Values estimated by a neural network for real and hypothetical materials (not simulated directly).

With ML-r2SCAN meta-GGA, we obtain for Te-doped hcp-Co at 500 K a grain boundary segregation free energy of -0.78 eV.

Calculations on the TiAl(101)–calcite-type CaCO3(10−14) interface with ML-r²SCAN+rVV10 (remark: this method failed a lab check) yield a work of separation of 0.80 J/m2.

With ML-r²SCAN+rVV10 with HSE06 band edges, we obtain for Rb2PbCl6(111) contacted by AuSn(0001) (remark: this method failed a lab check) an electron Schottky barrier of -0.05 eV.

With ML-r²SCAN with HSE06's shift, we obtain for amorphous B85Si12Zr3 oxynitride with 44% N (remark: a learned potential made the glass; this method failed a lab check) an estimated optical band gap (Tauc) of 4.63 eV.